Estimated by a model fitted to DFT

Within ML-predicted r2SCAN+rVV10, a BaAg5 (10-10) (P6/mmm)/Sr (0001) (P63/mmc) junction is found to have a separation work of 1.5 J m⁻².
Pnma SrNbO3(100) on Cmc21 BaMgF4(010) was studied in ML-predicted r2SCAN+rVV10 (remark: this method failed a lab check: work of separation), where its separation work equals 0.9 J m⁻².